## GeSi [No. 216], H$_{i}$
an ML model of the study of a defect (r²SCAN+rVV10, against HSE06's band edges) results
remark: further charges may be stable
defect formation enthalpy at mid-gap E$_{F}$ under the growth conditions most favourable to the defect: 2.19 eV

## In2Te3 [Cc], Te on In's site, in the growth that favours it most
ML-r²SCAN+rVV10 with HSE06 band edges results
remark: further charges may be stable
energy of defect formation with the Fermi level at the gap centre: 1.04 eV

## Ge$_{2}$As$_{2}$Se$_{5}$ [No. 164], Pt$_{i}$
an ML model of the study of a defect (r²SCAN+rVV10, against HSE06's band edges) results
remark: further charges may be stable
defect formation enthalpy at mid-gap E$_{F}$ under the growth conditions most favourable to the defect: 1.29 eV

## Ca$_{2}$PO$_{3}$N [No. 62], Ca$_{i}$, growth conditions most conducive to defect formation
ML-r²SCAN with HSE06 band edges results
remark: further charges may be stable
energy of defect formation with the Fermi level at the gap centre: 5.23 eV

## MgBeTe2 [I-42d], Cl on Te's site
an ML model of the study of a defect (r²SCAN, against HSE06's band edges, with one trapped carrier's self-interaction removed) results
remark: further charges may be stable
defect formation enthalpy at mid-gap E$_{F}$ under the growth conditions most favourable to the defect: 1.15 eV

## Ba3Al4O9 [P-1], Pm on Ba's site, in the growth that favours it most
ML-r²SCAN with HSE06 band edges results
remark: further charges may be stable
energy of defect formation with the Fermi level at the gap centre: -0.99 eV

## BaTiO$_{3}$ [No. 160], Pr$_{Ba}$
an ML model of the study of a defect (r²SCAN, against HSE06's band edges) results
remark: further charges may be stable
defect formation enthalpy at mid-gap E$_{F}$ under the growth conditions most favourable to the defect: -1.60 eV

## Y$_{2}$HgS$_{4}$ [No. 119], P$_{S}$, growth conditions most conducive to defect formation
ML-r²SCAN+rVV10 with HSE06 band edges results
remark: further charges may be stable
energy of defect formation with the Fermi level at the gap centre: 2.07 eV

## NaAlGe$_{5}$ [No. 1], Na$_{i}$, growth conditions most conducive to defect formation
ML-r²SCAN with HSE06 band edges results
remark: further charges may be stable
energy of defect formation with the Fermi level at the gap centre: 1.30 eV

## Zn$_{2}$Ta$_{2}$O$_{7}$ [No. 15], O$_{i}$, growth conditions most conducive to defect formation
ML-r²SCAN with HSE06 band edges results
remark: further charges may be stable
energy of defect formation with the Fermi level at the gap centre: 1.84 eV

## Nb$_{2}$SiTe$_{4}$ [No. 14], Sb$_{Te}$, growth conditions most conducive to defect formation
ML-r²SCAN+rVV10 with HSE06 band edges results
remark: further charges may be stable
energy of defect formation with the Fermi level at the gap centre: 0.54 eV

## Al2GeTe [I-42d], La on Al's site
an ML model of the study of a defect (r²SCAN+rVV10, against HSE06's band edges) results
remark: further charges may be stable
defect formation enthalpy at mid-gap E$_{F}$ under the growth conditions most favourable to the defect: 2.79 eV

## CdIn2SiP4 [P1], Nd on Cd's site, in the growth that favours it most
ML-r²SCAN with HSE06 band edges results
remark: further charges may be stable
energy of defect formation with the Fermi level at the gap centre: 1.76 eV

## ZnSe [No. 186], Al$_{Zn}$, growth conditions most conducive to defect formation
ML-r²SCAN with HSE06 band edges results
remark: further charges may be stable
energy of defect formation with the Fermi level at the gap centre: -0.26 eV

## BiIn2Se4 [P4/nnc], N on Se's site, in the growth that favours it most
ML-r²SCAN+rVV10 with HSE06 band edges results
remark: further charges may be stable
energy of defect formation with the Fermi level at the gap centre: 2.72 eV

## LuTa7O19 [P-6c2], Ta vacancy, in the growth that favours it most
ML-r²SCAN with HSE06 band edges results
remark: further charges may be stable
energy of defect formation with the Fermi level at the gap centre: 5.31 eV

## Sr$_{2}$TiO$_{4}$ [No. 14], Cl$_{O}$, growth conditions most conducive to defect formation
ML-r²SCAN with HSE06 band edges results
remark: further charges may be stable
energy of defect formation with the Fermi level at the gap centre: 0.74 eV

## BiAsIr2S6 [P21/m], Ir on Bi's site, in the growth that favours it most
ML-r²SCAN with HSE06 band edges results
remark: further charges may be stable
energy of defect formation with the Fermi level at the gap centre: 1.74 eV

## ScGaIr2S6 [P21/m], Ir on Sc's site, in the growth that favours it most
ML-r²SCAN with HSE06 band edges results
remark: further charges may be stable
energy of defect formation with the Fermi level at the gap centre: 1.04 eV

## SrMg3SiN4 [I41/a], Zn on Si's site, in the growth that favours it most
ML-r²SCAN with HSE06 band edges results
remark: further charges may be stable
energy of defect formation with the Fermi level at the gap centre: 2.06 eV

## MgZrO3 [R3c], Mg vacancy, in the growth that favours it most
ML-r²SCAN with HSE06 band edges results
remark: further charges may be stable
energy of defect formation with the Fermi level at the gap centre: 0.98 eV

## Hg$_{2}$Ge$_{2}$AsP$_{3}$ [No. 5], H$_{i}$
an ML model of the study of a defect (r²SCAN, against HSE06's band edges) results
remark: further charges may be stable
defect formation enthalpy at mid-gap E$_{F}$ under the growth conditions most favourable to the defect: 1.01 eV

## MgAl$_{2}$Se$_{2}$S$_{2}$ [No. 4], V$_{Se}$, growth conditions most conducive to defect formation
ML-r²SCAN+rVV10 with HSE06 band edges results
remark: further charges may be stable
energy of defect formation with the Fermi level at the gap centre: 1.94 eV

## ErAsO$_{4}$ [No. 86], H$_{i}$
an ML model of the study of a defect (r²SCAN, against HSE06's band edges) results
remark: further charges may be stable
defect formation enthalpy at mid-gap E$_{F}$ under the growth conditions most favourable to the defect: 0.98 eV